Estimates, from a fitted model

# ML-estimated lattice parameter [nm]; ML-estimated thermal conductivity [W/m·K]
Re0.6Tc0.4 (P63/mmc) = 0.2768 43.1
Cd1 Sn1 Ti1 (F-43m) = 0.5464 2.83
Au1 Cd1 Li2 (F-43m) = 0.641 90
Na2 Ni1 O4 Zn1 (R-3m) = 0.3343 4.66
Cu1 Lu1 Mg1 (F-43m) = 0.755 30.4
Br1 N1 Sc3 (R-3c) = 0.4356 7.7
Cr2 Mg1 O12 Ti1 (P-31m) = 0.745 2.71
Cr1 V8 (I4/mmm) = 0.5127 27.4